Estimates from a network trained on simulations for materials that may not exist (not first-principles results):

When Br₃In in C2/m, No. 12 is calculated with ML-r²SCAN+rVV10, the compression modulus is 16.3 GPa.
We ran ML-LDA on Cu₆Ga₃In₂S₄Si₂₅Sn₁₇ in Amm2, No. 38 and found that its compression modulus is 74 GPa.
We ran ML-r2SCAN on Ir₃La₄P in Pmm2, No. 25 and found that its compression modulus is 85 GPa.
When CoPd₃ in P6₃/mmc, No. 194 is calculated with ML-PBEsol, the compression modulus is 199 GPa.
When Tl2Ti2GeMoO10 in Pna21 is calculated with ML-r²SCAN+U, the compression modulus is 63 GPa.
When Ca3Pr4C2Br10 in C2/m is calculated with ML-r²SCAN+rVV10, the compression modulus is 24.9 GPa.
When Bi₄ClO₈Ta in P4/mmm, No. 123 is calculated with ML-r²SCAN+U, the compression modulus is 79 GPa.
We ran ML-r2SCAN on CuH₆Li₂Ni in Fm3̄m, No. 225 and found that its compression modulus is 84 GPa.
When Al₃Ge₂Os in P6₃/mmc, No. 194 is calculated with ML-LDA, the compression modulus is 132 GPa.
When LaB2InSe6 in C2/c is calculated with ML-r²SCAN+rVV10, the compression modulus is 55 GPa.
We ran ML-r²SCAN+rVV10 on CsRbBa3MoRe3S13 in Cmcm and found that its compression modulus is 32.3 GPa.
We ran ML-r²SCAN+U on perovskite CrO₃Y and found that its compression modulus is 205 GPa.
When Te3O8 in Ama2 is calculated with ML-r²SCAN+U, the compression modulus is 76 GPa.
We ran ML-r2SCAN on Be₈LiNaO₁₄P₂ in R3, No. 146 and found that its compression modulus is 139 GPa.
We ran ML-r2SCAN on RhW₂Zn in Cmcm, No. 63 and found that its compression modulus is 250 GPa.
When CsKO₄Ru in P2₁/m, No. 11 is calculated with ML-PBEsol, the compression modulus is 20.8 GPa.
We ran ML-r2SCAN on Sr3CaGe4N8 in P21/c and found that its compression modulus is 107 GPa.
We ran ML-r2SCAN on MnRhTiTe4 in Cm and found that its compression modulus is 53 GPa.
We ran ML-r2SCAN on InS₂Zr in R3m, No. 160 and found that its compression modulus is 40.4 GPa.
When Ag₄GaIn₃Zr₂ in P4̄m2, No. 115 is calculated with ML-r2SCAN, the compression modulus is 97 GPa.
When Ba2Mg3O5 in Cmc21 is calculated with ML-r²SCAN+rVV10, the compression modulus is 89 GPa.
When Cr₃Se₆Sn₂ in C2/m, No. 12 is calculated with ML-r2SCAN, the compression modulus is 51.4 GPa.
When C₃₂H₂₄Br₄Cl₈O₁₀Sc in P1̄, No. 2 is calculated with ML-r²SCAN+rVV10, the compression modulus is 13.9 GPa.
When H₃KO₄Si in P6₃, No. 173 is calculated with ML-r²SCAN+rVV10, the compression modulus is 41.0 GPa.